Properties predicted by machine learning for known or invented materials (not calculations).

| Crystal | Space group | Method | Result |
|---|---|---|---|
| hexagonal ThRh<sub>3</sub>C<sub>2</sub> | P6/mmm, no. 191 | ML-r²SCAN | incompressibility K 236 GPa |
| hexagonal W<sub>3</sub>Se<sub>2</sub>O<sub>4</sub> | P-6m2, no. 187 | ML-r2SCAN+rVV10 shifted to the HSE06 gap | photovoltaic efficiency limit of a 0.5 μm film from direct optical transitions 14.2 % |